None of the values below was calculated or measured; each is a machine-learned estimate of what the named method would yield. Some random noise has been added.

The short answer is that the estimated HSE06 attachment energy (one extra neutral interstitial joining a neutral cluster, positive if bound) for the defect in Si-I made by adding one Cl atom in an interstitial position to the Be4V cluster is 6.2 eV.
The estimated HSE06 data give the binding energy (positive if they attract) (between neutral defects) for Sc on Zn's site next to Y on Zn's site in zinc-blende ZnSe (F-43m) as 0.66 eV.
In this work, the relaxed work of separation (impurity left on the energetically preferred surface) for the Bi(0001)/RuB2(110) interface with 7.6 atoms/nm² of P (remark: not checked against measurements) at the estimated r2SCAN level is 0.4 J/m2.
The binding energy (positive if they attract) (between neutral defects) for the Niᵢ-Clᵢ complex in diamond cubic Si (Fd3̄m), according to estimated HSE06, is 0.9 eV.
The entry for a complex of O-site C and O-site Sb in wurtzite beryllium oxide records the estimated HSE06 association energy for neutral defects (isolated defects minus complex) as 4.41 eV.
